Task: estimate the ML-r2SCAN meta-GGA result for a neutral Sc vacancy in ScPd8Cu2 (C2/m) (Sc-rich).
Answer: E$_f$ 4.9 eV

Task: estimate the ML-r2SCAN meta-GGA result for a neutral Si vacancy defect in ordered Ge$_{0.25}$Si$_{0.75}$ (I$\bar{4}$2d, No. 122) (silicon-rich environment).
Answer: E$_f$ 3.6 eV

Q: What does ML-r2SCAN meta-GGA give for a neutral Sn vacancy defect in Sn$_5$Au$_3$ (I4/mcm, No. 140) (tin-rich environment)?
A: The E$_f$ is 0.1 eV.

Task: estimate the ML-r2SCAN meta-GGA result for a neutral Co vacancy defect in Th$_2$VCo$_2$NiGe$_9$ (P1, No. 1) (cobalt-rich environment).
Answer: E$_f$ 1.3 eV